Machine-learning estimates, not calculations

{"formula": "CoPt(101) [P4/mmm] with a PtGe2(010) [Pnnm] overlayer", "xc": "ML-estimated r2SCAN+rVV10", "interface separation energy [J/m^2]": 2.71}
{"formula": "BaAg2(011) [Imma] with a TiB2(0001) [P6/mmm] overlayer", "xc": "ML-estimated r2SCAN+rVV10", "interface separation energy [J/m^2]": 2.28}